These calculated values have been blurred a little, so none is exact

| Formula | Space group | Case | Theory | Remark | Result |
|---|---|---|---|---|---|
| m-HfO2 | - | H at an interstitial site next to a single Sr atom replacing Hf | approximate HSE06 | - | binding energy (positive if they attract) (Sr_Hf(-2) + H_i(-1) → Sr_Hf–H_i(-3)) -0.18 eV |
| wurtzite GaN | - | mobile interstitial As in charge state +3 | approximate HSE06 | - | diffusion barrier (within the (0 0 1) plane) 1.17 eV |
| diamond cubic Si | Fd-3m | Sn on Si's site next to interstitial Co | approximate HSE06 | at or just beyond a band edge in HSE06 | +1/0 transition level relative to the CBM (downward) -0.05 eV |
| diamond-cubic Ge | Fd-3m | complex of Sn occupying one Ge site and substitutional C on the Ge site at nearest-neighbour separation | approximate HSE06 | - | neutral binding energy -0.27 eV |
| HfSiO4 | - | substitutional C on the O sublattice diffusing with a O vacancy carrying total charge -2, zircon-type | approximate r2SCAN | At the highest saddle the closed shell isn't the lowest electronic state | migration barrier (along [0 1 0]) 4.41 eV |
| alpha-Al2O3 | R-3c | C_Al-Ca_Al pair | approximate HSE06 | - | ε(-1/-2) above the valence band maximum 5.03 eV |
| 4H-SiC | - | substitutional vanadium impurity at the Si site paired with a substitutional As impurity at the Si site | approximate HSE06 | - | binding energy (positive if they attract) (As_Si(+1) + vanadium_Si(0) → As_Si–vanadium_Si(+1)) -0.15 eV |
| GeO2 | P42/mnm | migration of interstitial Si, rutile, charge +2 | approximate HSE06 | At the lowest form or the saddle a carrier is only weakly bound, and spreads over much of the supercell | activation energy for migration (along [0 0 1]) 1.56 eV |